formula & theory & ΔG_seg (bulk → GB) [eV] \\
\hline
Pd alloyed with Te (T = 900 K) & ML-r²SCAN & -0.5 \\
Ir alloyed with Li (T = 600 K) & ML-r²SCAN & -0.4 \\
Cu alloyed with Sr (T = 550 K) & ML-r²SCAN & -2.0 \\
Ba in Mo at 600 K & ML-r²SCAN & -2.5 \\
Ni alloyed with Mn (T = 800 K) & ML-r²SCAN & -0.2 \\
Pt alloyed with Fe (T = 500 K) & ML-r²SCAN & 0.1 \\
Be in W at 600 K & ML-r²SCAN & -1.9 \\
O in Cu at 750 K & ML-r²SCAN & -0.8 \\
Mo alloyed with Nb (T = 850 K) & ML-r²SCAN & -0.1 \\
Ba in Ru at 500 K & ML-r²SCAN & -1.9 \\
Ni alloyed with Os (T = 750 K) & ML-r²SCAN & -0.2 \\
Na in Ta at 600 K & ML-r²SCAN & -1.0 \\
Au alloyed with Pd (T = 900 K) & ML-r²SCAN & -0.1 \\
Al alloyed with Mg (T = 450 K) & ML-r²SCAN & -0.3 \\
Ni alloyed with Ca (T = 400 K) & ML-r²SCAN & -1.7 \\
C in Mo at 800 K & ML-r²SCAN & -2.2 \\
Sb solute in hcp Co at 550 K & ML-r²SCAN & -0.6 \\
Te in Rh at 550 K & ML-r²SCAN & -0.9 \\
Ag alloyed with I (T = 450 K) & ML-r²SCAN & -0.7 \\
Ru alloyed with Sb (T = 900 K) & ML-r²SCAN & -0.8 \\
Pd alloyed with N (T = 500 K) & ML-r²SCAN & -0.4 \\
As in Co at 700 K & ML-r²SCAN & -0.6 \\
Te in Cu at 500 K & ML-r²SCAN & -1.0 \\
Mo alloyed with Mg (T = 400 K) & ML-r²SCAN & -0.6 \\